Neural-network predictions for real and hypothetical materials:

Calculations on Cu2Pt3O8 (C2/m) with ML-r2SCAN, with HSE06's ε∞ yield a static dielectric constant of 9.9.
Calculations on the LiBa3RuAmO9 (10-10) surface (P63mc) with ML-r²SCAN yield a surface energy per unit area of 0.70 J/m².
With ML-r²SCAN, we obtain for the YCuGe3 (132) surface (Cmmm) a work function φ of 4.15 eV.
With ML-r²SCAN, we obtain for YHTe (P-6m2) a static dielectric constant of 15.4.
With ML-r²SCAN, we obtain for ScGaS3 (Cc) (temperature: 300 K) an isotopically pure lattice thermal conductivity of 3.7 W m-1 K-1.
Calculations on O diffusion via vacancies in Ra3SrO4 (P31) (ion charge: -2, path: the easiest) with ML-r2SCAN on a learned potential's paths yield a migration barrier Em of 0.67 eV.
Calculations on PdN2S2 (C2/m) with ML-r2SCAN+rVV10 (remark: without LO-TO splitting) yield a highest-frequency Γ mode without LO–TO splitting of 2510 cm^-1.
Calculations on Ca on La's site in Ca2LaNbO6 (R3) (in the growth that favours it most) with ML-r2SCAN with HSE06 band edges (remark: further charges may be stable) yield a formation energy ΔEf with the Fermi level at the center of the bandgap of -0.56 eV.